Surrogate-model predictions

TiSi2(001) (Cmcm) on top of Nb4N5(001) was studied in ML-estimated r2SCAN+rVV10, where its W_sep equals 1.9 J/m².
Within ML-estimated r2SCAN+rVV10, Cmcm NbB(010) on Pm-3m ErMg(111) is found to have a W_sep of 3.3 J/m².
Sb2Te3(0001) on top of SrMg2Sb2(0001) was studied in ML-estimated r2SCAN+rVV10, where its W_sep equals 0.4 J/m².
P42/mnm MoO2(100) on P6/mmm BaAg5(11-21) was studied in ML-estimated r2SCAN+rVV10, where its W_sep equals 1.2 J/m².
Within ML-estimated r2SCAN+rVV10, hexagonal BN(0001) on top of PdS(001) is found to have a W_sep of 0.4 J/m².
Within ML-estimated r2SCAN+rVV10, YbIn(110) on top of ScN(100) (remark: this method failed a lab check: work of separation) is found to have a W_sep of 1.4 J/m².
Pnma NiGe(101) on P-3m1 Nd2O2Se(0001) was studied in ML-estimated r2SCAN+rVV10 (remark: this method failed a lab check: work of separation), where its W_sep equals 1.3 J/m².
VRh3(111) on top of LaZn5(0001) was studied in ML-estimated r2SCAN+rVV10, where its W_sep equals 4.1 J/m².
Within ML-estimated r2SCAN+rVV10, TlErS2(0001) on top of LaNbO4(22-1) is found to have a W_sep of 0.3 J/m².
CuAl2(110) on top of Pt3Si(110) was studied in ML-estimated r2SCAN+rVV10, where its W_sep equals 3.6 J/m².
NbRh3(100) on top of RbLuS2(10-11) was studied in ML-estimated r2SCAN+rVV10 (remark: this method failed a lab check: work of separation), where its W_sep equals 1.3 J/m².
Within ML-estimated r2SCAN+rVV10, Hf3AlN(010) on top of Ge(110) (remark: this method failed a lab check: work of separation) is found to have a W_sep of 3.6 J/m².
Within ML-estimated r2SCAN+rVV10, TiN(100) on top of Ag2F(01-11) is found to have a W_sep of 2 J/m².
Within ML-estimated r2SCAN+rVV10, LaRh(010) on top of AlInN2(100) [wurtzite (11-20)] (remark: this method failed a lab check: work of separation) is found to have a W_sep of 2.4 J/m².
Pm-3m TmAu(111) on F-43m CuI(110) was studied in ML-estimated r2SCAN+rVV10 (remark: this method failed a lab check: work of separation), where its W_sep equals 1.6 J/m².
Within ML-estimated r2SCAN+rVV10, Fm-3m Ca(100) on Pnma IrGe(001) is found to have a W_sep of 2.8 J/m².
TmTl(111) on top of TiO2(101) (P42/mnm) was studied in ML-estimated r2SCAN+rVV10 (remark: this method failed a lab check: work of separation), where its W_sep equals 2.7 J/m².
Within ML-estimated r2SCAN+rVV10, Hf3Te2(001) on top of RuAl(111) is found to have a W_sep of 1.9 J/m².
Within ML-estimated r2SCAN+rVV10, 1T'-MoTe2(001) on top of ZrB2(0001) is found to have a W_sep of 2.1 J/m².
Within ML-estimated r2SCAN+rVV10, TaIrTe4(001) on top of Pd2Si(0001) is found to have a W_sep of 1.2 J/m².
Within ML-estimated r2SCAN+rVV10, Pm-3m Cu3Au(111) on Fd-3m LiGa(111) is found to have a W_sep of 1.6 J/m².
In(101) in contact with bismite-structured Bi2O3(010) was studied in ML-estimated r2SCAN+rVV10 (remark: this method failed a lab check: a work of adhesion's change between two substrates), where its W_sep equals 0.6 J/m².
Within ML-estimated r2SCAN+rVV10, Ir3Si4(100) on top of hexagonal GaN(11-20) (remark: this method failed a lab check: work of separation) is found to have a W_sep of 2.8 J/m².
Within ML-estimated r2SCAN+rVV10, Au(001) in contact with GeO2(0001) (quartz type) (remark: this method failed a lab check: a work of adhesion's change between two substrates) is found to have a W_sep of 0.4 J/m².
Within ML-estimated r2SCAN+rVV10, Ir(001) in contact with N-terminated TaN(10−12) (tungsten carbide type) (remark: this method has passed no lab check, and failed one on pairs that react) is found to have a W_sep of 3.2 J/m².
Cmcm ScGe2(010) on P63/mmc Mg(10-10) was studied in ML-estimated r2SCAN+rVV10, where its W_sep equals 1.9 J/m².
Fm-3m ScB12(111) on Fd-3m NdMg2(100) was studied in ML-estimated r2SCAN+rVV10, where its W_sep equals 3.6 J/m².
Within ML-estimated r2SCAN+rVV10, Be(0001) in contact with litharge-structured PbO(001) (remark: this method failed a lab check: a work of adhesion's change between two substrates) is found to have a W_sep of 0.4 J/m².
Within ML-estimated r2SCAN+rVV10, MgAu(110) on top of GaSb(110) (remark: this method failed a lab check: work of separation) is found to have a W_sep of 1 J/m².
Nb(110) in contact with TiSi2(111) (C54 type) was studied in ML-estimated r2SCAN+rVV10 (remark: this method has passed no lab check, and failed one on pairs that react), where its W_sep equals 3.7 J/m².
Pnma Cr3C2(001) on P63/mmc PtSn(10-10) was studied in ML-estimated r2SCAN+rVV10, where its W_sep equals 2.6 J/m².
I41/amd BaCu2O2(101) on P63/mmc BN(0001) was studied in ML-estimated r2SCAN+rVV10, where its W_sep equals 0.3 J/m².